Output of a DFT surrogate for real and hypothetical materials (not simulated directly)

ML-r²SCAN with HSE06 band edges run on double perovskite Sr2MgWO6 (I4/m, no. 87), Cr dopant on a Mg site, in the growth environment that most promotes this defect (remark: further charges may be stable) finished: energy of defect formation with the Fermi level at the gap centre = -1.61 eV
ML-r²SCAN with HSE06 band edges run on SrCF (C2/m, no. 12), H at an interstitial site, in the growth environment that most promotes this defect (remark: further charges may be stable) finished: energy of defect formation with the Fermi level at the gap centre = 0.91 eV
ML-r²SCAN with HSE06 band edges run on Li2W2O7 (P-1, no. 2), N dopant on an O site, in the growth environment that most promotes this defect (remark: further charges may be stable) finished: energy of defect formation with the Fermi level at the gap centre = 3.09 eV
ML-r²SCAN with HSE06 band edges run on Ba2ZnSi2O7 (C2/c, no. 15), H at an interstitial site, in the growth environment that most promotes this defect (remark: further charges may be stable) finished: energy of defect formation with the Fermi level at the gap centre = 1.13 eV
ML-r²SCAN with HSE06 band edges run on Zr2N2S (P6_3/mmc, no. 194), Zn at an interstitial site, in the growth environment that most promotes this defect (remark: further charges may be stable) finished: energy of defect formation with the Fermi level at the gap centre = 2.16 eV
ML-r²SCAN with HSE06 band edges run on Nb9VO25 (I-4, no. 82), vanadium monovacancy, in the growth environment that most promotes this defect (remark: further charges may be stable) finished: energy of defect formation with the Fermi level at the gap centre = 5.42 eV
an ML model of the study of a defect (r²SCAN+rVV10, against HSE06's band edges, with one trapped carrier's self-interaction removed) run on Mg2AlIn3Se8 (Cm, no. 8), In monovacancy (remark: further charges may be stable) finished: defect formation energy (DFE) with E_F at the center of the band gap, under defect-favoring growth conditions = 1.93 eV
ML-r²SCAN with HSE06 band edges run on Ag2GaBS4 (I-4), Rh on Ga's site, in the growth that favours it most (remark: further charges may be stable) finished: energy of defect formation with the Fermi level at the gap centre = 1.33 eV
ML-r²SCAN+rVV10 with HSE06 band edges run on Ba2CaBi2 (Cmc21), Co on Ca's site, in the growth that favours it most (remark: further charges may be stable) finished: energy of defect formation with the Fermi level at the gap centre = 2.18 eV
ML-r²SCAN with HSE06 band edges run on CdP2 (I4_122, no. 98), Bi dopant on a P site, in the growth environment that most promotes this defect (remark: further charges may be stable) finished: energy of defect formation with the Fermi level at the gap centre = 0.78 eV
ML-r²SCAN with HSE06 band edges run on CaSc2SnO6 (R3, no. 146), Tm dopant on a Ca site, in the growth environment that most promotes this defect (remark: further charges may be stable) finished: energy of defect formation with the Fermi level at the gap centre = -0.51 eV
ML-r²SCAN with HSE06 band edges run on B2GeO5 (Cmcm, no. 63), N dopant on an O site, in the growth environment that most promotes this defect (remark: further charges may be stable) finished: energy of defect formation with the Fermi level at the gap centre = 2.48 eV